Surrogate-model predictions for real and hypothetical materials:

With ML-r2SCAN, we obtain for SiNiAs₉Rh₁₂ (No. 74) an elastic constant (C66) of 70.4 GPa.
With ML-r2SCAN, we obtain for DyAuZn₂ (No. 71) an elastic constant (C66) of 44.1 GPa.
With ML-r2SCAN, we obtain for orthorhombic antiperovskite Ca₃AsN an elastic constant (C66) of 48.3 GPa.
Calculations on Y4C4Tc3 (Amm2) with ML-r2SCAN yield an elastic constant (C66) of 60.6 GPa.
Calculations on BaZnV₃ (No. 109) with ML-r2SCAN yield an elastic constant (C66) of 25.0 GPa.
With ML-r2SCAN, we obtain for HfZnPd₂Cu₂In₂ (No. 6) an elastic constant (C66) of 35.3 GPa.
With ML-r2SCAN, we obtain for Na₃Ce₂VSe₆ (No. 12) an elastic constant (C66) of 26.9 GPa.
Calculations on FeSi₃ (No. 15) with ML-r2SCAN yield an elastic constant (C66) of 115.7 GPa.
Calculations on DyLaMnO₄ (No. 63) with ML-r²SCAN+U yield an elastic constant (C66) of 44.9 GPa.
Calculations on Ti₂SiIr₂CuAl₂ (No. 115) with ML-r2SCAN yield an elastic constant (C66) of 24.7 GPa.
Calculations on yttrium disilicide (YSi₂) (No. 141) with ML-r2SCAN yield an elastic constant (C66) of 38.9 GPa.
With ML-r2SCAN, we obtain for Sc6GeAs3S2 (C2/m) an elastic constant (C66) of 53.9 GPa.